ordered CdSe1.5S0.5 [P21] by ML-r2SCAN shifted to the HSE06 gap → lowest photon energy with direct absorption coefficient α_dir ≥ 1 μm⁻¹ 2.0 eV
Fr8U3PaF24 [P-3m1] by ML-r2SCAN shifted to the HSE06 gap → lowest photon energy with direct absorption coefficient α_dir ≥ 1 μm⁻¹ 3.5 eV
Sr2PtH2I2 [P-3m1] by ML-r2SCAN+rVV10 shifted to the HSE06 gap → lowest photon energy with direct absorption coefficient α_dir ≥ 1 μm⁻¹ 2.4 eV
ordered K0.75Na0.25Be4As3 [R3] by ML-r2SCAN shifted to the HSE06 gap → lowest photon energy with direct absorption coefficient α_dir ≥ 1 μm⁻¹ 2.1 eV
MgGdO3 [Pnma] by ML-r2SCAN+U shifted to the HSE06 gap → lowest photon energy with direct absorption coefficient α_dir ≥ 1 μm⁻¹ 2.1 eV
F3PdAs2 [Pnma] by ML-r2SCAN+rVV10 shifted to the HSE06 gap → lowest photon energy with direct absorption coefficient α_dir ≥ 1 μm⁻¹ 1.4 eV
Ca3Ti2O8 [P21/c] by ML-r2SCAN+U shifted to the HSE06 gap → lowest photon energy with direct absorption coefficient α_dir ≥ 1 μm⁻¹ 5.3 eV
BaY2S4 [Pnma] by ML-r2SCAN+rVV10 shifted to the HSE06 gap → lowest photon energy with direct absorption coefficient α_dir ≥ 1 μm⁻¹ 3.4 eV
C4H6N10 [P21/c] by ML-r2SCAN shifted to the HSE06 gap → lowest photon energy with direct absorption coefficient α_dir ≥ 1 μm⁻¹ 3.8 eV
Li8MnNi4O9 [P-1] by ML-r2SCAN+U shifted to the HSE06 gap → lowest photon energy with direct absorption coefficient α_dir ≥ 1 μm⁻¹ 3.2 eV
Rb2In2Sb3 [P21/c] by ML-r2SCAN+rVV10 shifted to the HSE06 gap → lowest photon energy with direct absorption coefficient α_dir ≥ 1 μm⁻¹ 1.0 eV
Ag6GeBr8 [Fm-3m] by ML-r2SCAN+rVV10 shifted to the HSE06 gap → lowest photon energy with direct absorption coefficient α_dir ≥ 1 μm⁻¹ 3.1 eV
LiCu2SbS4 [I-4] by ML-r2SCAN shifted to the HSE06 gap → lowest photon energy with direct absorption coefficient α_dir ≥ 1 μm⁻¹ 1.3 eV
Li3SbS4 [I-42m] by ML-r2SCAN shifted to the HSE06 gap → lowest photon energy with direct absorption coefficient α_dir ≥ 1 μm⁻¹ 3.6 eV
Na2YReSeCl7 [Pmn21] by ML-r2SCAN+rVV10 shifted to the HSE06 gap → lowest photon energy with direct absorption coefficient α_dir ≥ 1 μm⁻¹ 2.9 eV
CuC4N6 [P63/mmc] by ML-r2SCAN shifted to the HSE06 gap → lowest photon energy with direct absorption coefficient α_dir ≥ 1 μm⁻¹ 3.6 eV
K2C2O4 [P21/c] by ML-r2SCAN+rVV10 shifted to the HSE06 gap → lowest photon energy with direct absorption coefficient α_dir ≥ 1 μm⁻¹ 6.0 eV
Li4Ga3Ge3O12Cl [P-43n] by ML-r2SCAN shifted to the HSE06 gap → lowest photon energy with direct absorption coefficient α_dir ≥ 1 μm⁻¹ 5.5 eV
BeZn3PtSe4O2 [I41/amd] by ML-r2SCAN+rVV10 shifted to the HSE06 gap → lowest photon energy with direct absorption coefficient α_dir ≥ 1 μm⁻¹ 1.6 eV
Na8Mg2NiF14 [Pmn21] by ML-r2SCAN+U shifted to the HSE06 gap → lowest photon energy with direct absorption coefficient α_dir ≥ 1 μm⁻¹ 7.3 eV
MnP4O12 [C2] by ML-r2SCAN+U shifted to the HSE06 gap → lowest photon energy with direct absorption coefficient α_dir ≥ 1 μm⁻¹ 2.7 eV
BaAs2O4 [Pmn21] by ML-r2SCAN+rVV10 shifted to the HSE06 gap → lowest photon energy with direct absorption coefficient α_dir ≥ 1 μm⁻¹ 4.8 eV
Cu2SiTe2 [C2/c] by ML-r2SCAN shifted to the HSE06 gap + SOC → lowest photon energy with direct absorption coefficient α_dir ≥ 1 μm⁻¹ 0.8 eV
K6Sr2Ti3CuCl24 [P21] by ML-r2SCAN+U+rVV10 shifted to the HSE06 gap → lowest photon energy with direct absorption coefficient α_dir ≥ 1 μm⁻¹ 2.8 eV
CdAg2BiSe2Br3 [C2/m] by ML-r2SCAN shifted to the HSE06 gap + SOC → lowest photon energy with direct absorption coefficient α_dir ≥ 1 μm⁻¹ 1.7 eV
Na2AgSb [Cmcm] by ML-r2SCAN shifted to the HSE06 gap → lowest photon energy with direct absorption coefficient α_dir ≥ 1 μm⁻¹ 1.4 eV
Si5Sn3TeO14 [C2/m] by ML-r2SCAN+U+rVV10 shifted to the HSE06 gap → lowest photon energy with direct absorption coefficient α_dir ≥ 1 μm⁻¹ 3.5 eV
Cs2Sb4S7 [P21/c] by ML-r2SCAN+rVV10 shifted to the HSE06 gap → lowest photon energy with direct absorption coefficient α_dir ≥ 1 μm⁻¹ 2.4 eV
Sr3Al2Si3O12 [Ia-3d] by ML-r2SCAN shifted to the HSE06 gap → lowest photon energy with direct absorption coefficient α_dir ≥ 1 μm⁻¹ 7.2 eV
CrW3(PO4)6 [P1] by ML-r2SCAN+U shifted to the HSE06 gap → lowest photon energy with direct absorption coefficient α_dir ≥ 1 μm⁻¹ 1.5 eV
Tl3BeZr6Cl15 [C2/c] by ML-r2SCAN+rVV10 shifted to the HSE06 gap → lowest photon energy with direct absorption coefficient α_dir ≥ 1 μm⁻¹ 1.9 eV
YEr2Ag3Te6 [P1] by ML-r2SCAN+rVV10 shifted to the HSE06 gap → lowest photon energy with direct absorption coefficient α_dir ≥ 1 μm⁻¹ 2.1 eV